Machine-learning estimates, not calculations

Crystal & Functional & Work of separation [J m⁻²] \\
\hline
cubic CdS (111)A/rhombohedral Bi2Se3 (0001) stack & ML-predicted r2SCAN+rVV10 & 0.35 \\